ML-DFT-r2SCAN gives SnC (R3m) (at 300 K) a heat capacity weighted anharmonic linewidth percent of frequency of 0.22.
ML-DFT-r2SCAN predicts that Sr3Zn3Al (C2/m, no. 12) has a rms Fermi velocity of 3.73 ×10⁵ m/s.